tetragonal Mn2 O1 in P4/mmm was studied in ML-DFT-r2SCAN, where its absorptive part of the interband relative permittivity at 0.5 eV equals 10.5.
Within ML-DFT-HSE06, a $\mathrm{Er_{Na}}$ center in rhombohedral Er1 Na1 O2 in R$\bar{3}$m (remark: further charges may be stable; 4f levels left out) is found to have an acceptor level (0/-) below E$_{c}$ of 0.24 eV.
orthorhombic Cr3 F21 Fe4 Na1 Tl6 in Amm2 was studied in ML-r2SCAN+U and HSE06, where its refraction index equals 1.74.
hexagonal La1 Pd3 Pt9 Sn1 in P$\bar{6}$m2 was studied in ML-DFT-r2SCAN, where its small-sphere absorption in water over the 400–700 nm range equals 14.9 μm²/μm³.
Within ML-DFT-r2SCAN, tetragonal As1 Au2 La2 O2 P1 in P4mm is found to have a phonon contribution to the Helmholtz free energy (T = 298 K) of -26 meV atom⁻¹.
rhombohedral Mg2 O8 Ra1 V2 in R$\bar{3}$ was studied in ML-r2SCAN shifted to the HSE06 gap, where its Δn(589 nm) equals 0.0251.
monoclinic Cs1 Hg1 I1 S1 in P2$_{1}$/m was studied in ML-r2SCAN+SOC, where its band gap E$_{g}$ including spin-orbit coupling (r2SCAN) equals 2.37 eV.
Within ML-DFT-r2SCAN, orthorhombic Ag16 Au8 La2 Mg5 Tl3 in Pmn2$_{1}$ is found to have an ε′(633 nm) of -14.7.
triclinic Br2 Cl7 Na3 Re1 Tl2 in P$\bar{1}$ was studied in ML-r2SCAN+rVV10, where its phonon contribution to the Helmholtz free energy (T = 1000 K) equals -486 meV atom⁻¹.
tetragonal Cu6 Ni3 Rh4 Zn9 in P4$_{2}$/nmc was studied in ML-DFT-r2SCAN, where its Debye temp. (from avg. phonon frequency) equals 319 K.
Within ML-r2SCAN+rVV10, Cs4EuAs2S8 in Ibam (at 300 K) is found to have a median v$_{g}$ (heat carriers) of 1.40 km/s.
Within ML-DFT-r2SCAN, hexagonal Ag1 Sb2 Zr6 in P$\bar{6}$2m is found to have an absorptive part of the interband relative permittivity at 0.75 eV of 32.7.